Machine-learning estimates, not calculations

Formula  Method  Remark  Result
cubic TaC (100) on top of orthorhombic Ba₃P₄ (100)  surrogate r2SCAN+rVV10  this method failed a lab check: work of separation  work per unit area to separate the interface into two free surfaces 0.96 J/m²
C2/m Lu2Si2O7(110) on Immm LiC(101)  surrogate r2SCAN+rVV10  -  work per unit area to separate the interface into two free surfaces 0.83 J/m²
fcc Pd (100) on top of half-Heusler LiAlGe (110)  surrogate r2SCAN+rVV10  this method failed a lab check: work of separation  work per unit area to separate the interface into two free surfaces 3.62 J/m²
tetragonal Zr₅Te₄ (110) on top of tetragonal CaHCl (001)  surrogate r2SCAN+rVV10  this method failed a lab check: work of separation  work per unit area to separate the interface into two free surfaces 0.38 J/m²
trigonal Co₂AlSi₂ (112̄0) on top of cubic ZrOS (110)  surrogate r2SCAN+rVV10  this method failed a lab check: work of separation  work per unit area to separate the interface into two free surfaces 1.37 J/m²
MAX-phase Ti₂AlN (0001) on top of cubic LaZn (100)  surrogate r2SCAN+rVV10  -  work per unit area to separate the interface into two free surfaces 3.47 J/m²
I-4 ZnGa2Te4(001) on Ibam Na3AgO2(110)  surrogate r2SCAN+rVV10  -  work per unit area to separate the interface into two free surfaces 1.24 J/m²
Cmcm VB(111) on P-6m2 WC(10-10)  surrogate r2SCAN+rVV10  -  work per unit area to separate the interface into two free surfaces 4.93 J/m²
orthorhombic ScGe₂ (010) on top of rhombohedral RbHoS₂ (112̄0)  surrogate r2SCAN+rVV10  this method failed a lab check: work of separation  work per unit area to separate the interface into two free surfaces 0.95 J/m²
Ibam V6Si5(010) on I4/mmm Sr4As2O(001)  surrogate r2SCAN+rVV10  this method failed a lab check: work of separation  work per unit area to separate the interface into two free surfaces 1.06 J/m²
tetragonal NbPd₃ (112) on top of monoclinic HfS₃ (001)  surrogate r2SCAN+rVV10  this method failed a lab check: work of separation  work per unit area to separate the interface into two free surfaces 1.43 J/m²
C15 NdMg₂ (111) on top of bcc Mo (111)  surrogate r2SCAN+rVV10  -  work per unit area to separate the interface into two free surfaces 3.3 J/m²
Pm-3m PrMg(110) on Cmcm ScGe(111)  surrogate r2SCAN+rVV10  -  work per unit area to separate the interface into two free surfaces 1.76 J/m²
hexagonal Ti₂InN (0001) on top of B2 YAg (110)  surrogate r2SCAN+rVV10  -  work per unit area to separate the interface into two free surfaces 3.07 J/m²
Fm-3m Pd(100) on C2/m NbSb2(10-1)  surrogate r2SCAN+rVV10  -  work per unit area to separate the interface into two free surfaces 2.6 J/m²
A15 Nb₃Au (110) on top of cubic Ho₂O₃ (110)  surrogate r2SCAN+rVV10  this method failed a lab check: work of separation  work per unit area to separate the interface into two free surfaces 2.57 J/m²
mullite-type Bi₂Al₄O₉ (010) on top of hexagonal CaP (101̄0)  surrogate r2SCAN+rVV10  -  work per unit area to separate the interface into two free surfaces 1.54 J/m²
Ce(111) on RhSi(001) (FeSi structure)  surrogate r2SCAN+rVV10  this method has passed no lab check, and failed one on pairs that react  reversible work per unit area to separate the interface into two free surfaces 3.08 J/m²
interface between TiAl (101) and Al-terminated 211 MAX-structured Ti₂AlC (0001)  surrogate r2SCAN+rVV10  this method has passed no lab check, and failed one on pairs that react  reversible work per unit area to separate the interface into two free surfaces 3.08 J/m²
cubic GaP (100) on top of orthorhombic perovskite NaMgF₃ (010)  surrogate r2SCAN+rVV10  -  work per unit area to separate the interface into two free surfaces 0.79 J/m²
orthorhombic Pt₂Ge₃ (100) on top of InSe (0001) [P6̄m2]  surrogate r2SCAN+rVV10  this method failed a lab check: work of separation  work per unit area to separate the interface into two free surfaces 0.78 J/m²
hexagonal Be (0001) on top of PuBr3-type DyCl₃ (021)  surrogate r2SCAN+rVV10  this method failed a lab check: work of separation  work per unit area to separate the interface into two free surfaces 0.32 J/m²
tetragonal CuInSe₂ (110) on top of cubic CuBr (110)  surrogate r2SCAN+rVV10  -  work per unit area to separate the interface into two free surfaces 0.67 J/m²
cuprite Cu₂O (111) on top of hexagonal AlN (0001)B  surrogate r2SCAN+rVV10  -  work per unit area to separate the interface into two free surfaces 3.9 J/m²
orthorhombic Ca₂Si (100) on top of TiO₂ (100) [P4₂/mnm]  surrogate r2SCAN+rVV10  -  work per unit area to separate the interface into two free surfaces 1.2 J/m²
I-42d CuAlTe2(001) on P63/mmc BN(0001)  surrogate r2SCAN+rVV10  -  work per unit area to separate the interface into two free surfaces 0.22 J/m²
CsCl-type TmTl (100) on top of spinel ZnCr₂O₄ (100)  surrogate r2SCAN+rVV10  this method failed a lab check: work of separation  work per unit area to separate the interface into two free surfaces 4.32 J/m²
C2/m NbSb2(20-1) on Fm-3m La(111)  surrogate r2SCAN+rVV10  -  work per unit area to separate the interface into two free surfaces 2.46 J/m²
P-6m2 LiPd(0001) on Pbcn V2C(110)  surrogate r2SCAN+rVV10  -  work per unit area to separate the interface into two free surfaces 3.97 J/m²
F-43m TiPtGe(110) on F-43m InAs(100)  surrogate r2SCAN+rVV10  -  work per unit area to separate the interface into two free surfaces 2.34 J/m²
tetragonal W₂B (001) on top of fcc Au (111)  surrogate r2SCAN+rVV10  -  work per unit area to separate the interface into two free surfaces 3.9 J/m²
delafossite PtCoO₂ (112̄0) on top of rock-salt LiH (100)  surrogate r2SCAN+rVV10  this method failed a lab check: work of separation  work per unit area to separate the interface into two free surfaces 1.87 J/m²